Crystal & Space group & Theory & Average sound velocity [km s⁻¹] \\
\hline
Ba2O8Zr3 & P21/c & ML-r2SCAN & 3.12 \\
Sr6AlGa2Pd3 & P21/m & ML-r2SCAN & 1.88 \\
AlNi3Pt4 & I4/mmm & ML-r2SCAN & 2.76 \\
CaSm2SnPb3S9 & Pnma & ML-r2SCAN & 2.49 \\
In12ScY3 & P4/mmm & ML-r2SCAN & 2.15 \\
CuGa12Lu4 & Cmm2 & ML-r2SCAN & 2.64 \\
Y2Rh3Al & R-3m & ML-r2SCAN & 2.87 \\
Ca3Sc3Ge8Rh4 & Pm & ML-r2SCAN & 2.98 \\
ErPdAl & P-62m & ML-r2SCAN & 2.24 \\
Pt2Sn3Y3 & P-62m & ML-r2SCAN & 2.39 \\
LiSiF5 & Immm & ML-r2SCAN & 3.66 \\
Cr3Pt7 & C2/m & ML-r2SCAN & 2.68 \\
Ag7Hg2Mg3 & C2/m & ML-r2SCAN & 1.74 \\
MgSb2Y6 & P-62m & ML-r²SCAN+rVV10 & 2.83 \\
Au3Lu & Pmmn & ML-r2SCAN & 1.63 \\
CoGe4Pt3Y2 & P-4m2 & ML-r2SCAN & 2.22 \\